These calculated values have been blurred a little, so none is exact.

The predicted (2−/4−) CTL above the VBM for the (V_O–V_O) defect complex in ordered Hf0.5Zr0.5O2 (Pc, No. 7, long-range-ordered alloy), using approximate HSE06, is about 4.9 eV.
The value we adopt for the approximate HSE06 association energy for (Ga_Al-Ga_Al)⁺ formed from Ga_Al⁰ + Ga_Al⁺ (energy released on pairing) of the (Ga_Al–Ga_Al) defect complex in corundum (aluminum oxide) is 0.09 eV.
Estimated association energy for (Zn_Sn-Zn_Sn)⁴⁻ formed from Zn_Sn²⁻ + Zn_Sn²⁻ (energy released on pairing) for the (Zn_Sn–Zn_Sn) defect complex in rutile tin dioxide (remark: Zn_Sn–Zn_Sn(-4) may not be converged) (approximate r²SCAN): about -1.40 eV.
The approximate HSE06 number for the (+/−) CTL below the CBM of the (S_O–F_O) defect complex in alpha-quartz silica (P3221, No. 154) (remark: F_O–S_O(+1) has rearranged away from the named sites) is 2.70 eV.
The approximate HSE06 result for the (2+/+) CTL above the VBM of the (N_O–Ge_Al) defect complex in alpha-aluminum oxide (R-3c, No. 167) is about 1.0 eV.
For reference, the approximate PBE0 (−/2−) CTL above the VBM for V_Ge in rutile germania (P42/mnm, No. 136) (remark: the host may rearrange around v_Ge(-1); v_Ge can rearrange into a lower defect) is 1.80 eV.
Method: approximate HSE06; property: association energy for neutral defects (energy released on pairing); structure: Al on Zr's site next to F on O's site in monoclinic ZrO2 (P21/c); value: 5.06 eV.
Within the approximate r²SCAN approximation, the lowest energy found relative to the nearest-neighbour configuration for defects 3.61 Å apart in charge state +3 for the (V_O–Nb_Zr) defect complex in m-zirconium dioxide takes the value 0.17 eV.
When a BiOCl/SnSb2Te4 heterobilayer is treated with approximate r2SCAN+rVV10 with HSE06 band edges, the barrier height for electrons going from SnSb2Te4 to BiOCl is 0.0 eV.
Entry for the (V_Zn–V_Zn) defect complex in zinc selenide (remark: v_Zn–v_Zn(0) can rearrange into a lower defect; the host may rearrange around v_Zn–v_Zn(0); v_Zn–v_Zn can rearrange into a lower defect; the host may rearrange around v_Zn(+1)): approximate HSE06 association energy for Fermi energy at the valence band edge (energy released on pairing) = 1.57 eV.
For the per-defect segregation energy of Cu Σ7(123) GB + O_i (site 2), approximate r²SCAN yields -0.99 eV.
Approximate r²SCAN predicts the energy of the substitutional solute in the first atomic layer on the Si side, relative to the primary interface site for As_Ge or As_Si at the Si0.75Ge0.25/Si(001) interface (1.69×10¹⁴ atoms/cm²) (remark: the alloy is an ordered stand-in) to be 0.0 eV.
Next is Be in place of Ge or Si at the interface of Si0.5Ge0.5 on Si(111) (0.65×10¹⁴ per cm²) (remark: the alloy is an ordered stand-in), where approximate r²SCAN puts the segregation energy relative to bulk silicon at about -0.62 eV.
Approximate r²SCAN | F on O's site next to Si on Al's site in rhombohedral LaAlO3 (R-3c) | lowest energy found relative to the nearest-neighbour configuration for defects 4.35 Å apart in charge state +2 | -0.2 eV
We consider an In0.75Al0.25As0.875Sb0.125/AlSb heterostructure, coherently strained to (110)-oriented GaSb, for which the approximate HSE06 with spin–orbit coupling barrier height for electrons going from In0.75Al0.25As0.875Sb0.125 to AlSb is 1.01 eV.
The approximate r²SCAN data give the unrelaxed W_sep for a-Al2O3 covered by Sn3W (remark: a learned potential made the glass) as 0.86 J/m^2.
